{"formula": "Ti4Li2N5(01-14) surface", "sg": "P-3m1, No. 164", "xc": "ML-DFT-r2SCAN", "work function φ [eV]": 2.72}
{"formula": "V3Pd/a-Al2O3 stack, with 4.5 O/nm² at the interface", "xc": "ML-DFT-r2SCAN", "remark": "a learned potential made the glass; this method failed a lab check", "gate electrode EWF [eV]": 4.32}
{"formula": "Al11O15N", "sg": "P1, No. 1", "case": "substitutional Si on the N site (SiN)", "xc": "ML-DFT-HSE06", "remark": "further charges may be stable", "(+1/0) defect level above the top of the valence band [eV]": 4.49}
{"formula": "hexagonal Si3N4(0001)/Hg3Mo2O9(001) (P2_1/m) interface", "xc": "ML-r2SCAN+rVV10 with HSE06 band edges", "valence band step from Hg3Mo2O9 to Si3N4 [eV]": 1.37}